Machine-learning estimates, not calculations

Formula  Space group  System  Method  Result
zincblende InP  F-43m, cubic  Hf_{In}-K_{i} complex  ML-DFT-HSE06  binding energy Eb for Fermi level at the conduction band minimum (positive = bound) -0.28 eV
4H-SiC  P63mc  Pt on Si's site next to Sc on Si's site  surrogate DFT-HSE06  binding energy Eb for neutral pair from neutral constituents (positive = bound) 0.57 eV
monoclinic ZrO2  P21/c, monoclinic  C_{O}-In_{Zr} complex  estimated DFT-HSE06  binding energy Eb for (C_{O}–In_{Zr})′′′ from C_{O}′′ + In_{Zr}′ (positive = bound) -0.18 eV
rutile SnO2  P42/mnm  Ca on Sn's site next to Mg on Sn's site  surrogate DFT-HSE06  binding energy Eb for neutral pair from neutral constituents (positive = bound) 1.79 eV